{"compound": "monoclinic Sr2Y3CrO11", "space_group": "Pm", "method": "ML-r²SCAN and HSE06", "largest thickness-shear coupling k² [%]": 2}
{"compound": "CrTl2O4", "space_group": "I41/amd", "method": "ML-r²SCAN+U and HSE06", "phonon contribution to the static permittivity": 17}
{"compound": "trigonal Ca3SeTe2", "space_group": "P-3m1", "system": "antisite Te on the Se sublattice (TeSe), under the most favorable growth conditions for the defect", "method": "ML-r²SCAN with HSE06 band edges", "remark": "further charges may be stable", "E_f(q = 0, E_F = E_VBM) [eV]": 0.0}
{"compound": "orthorhombic Ba3AuO3NHF", "space_group": "P212121", "method": "ML-r²SCAN+rVV10", "mean atomic volume [Å³ per atom]": 18}